Rough figures, taken from calculations and perturbed at random

We ran approximate HSE06 on substitutional Cl on the O sublattice next to a H_i interstitial in monoclinic ZrO2 (P21/c) (remark: the host may rearrange around Cl_O(+3)) and found that its energy lowering upon pairing, Cl_O(+3) + H_i(+1) → Cl_O–H_i(+4) is -0.08 eV. When the nearest-neighbour configuration of In substituting for Ga and one Ge atom in place of a host Ga atom in wurtzite GaN is calculated with approximate HSE06, the pair binding energy (Ge_Ga(+1) + In_Ga(0) → Ge_Ga–In_Ga(+1)) is 0.11 eV. When the Ti_Hf-H_i pair in baddeleyite-type HfO2 is calculated with approximate HSE06, the pair binding energy (Ti_Hf(-1) + H_i(-1) → Ti_Hf–H_i(-2)) is 0.03 eV.